Pt(001)/Si₂N₂O(010) stack by ML-r2SCAN+rVV10 (remark: this method failed a lab check) -> work of separation 2.33 J/m²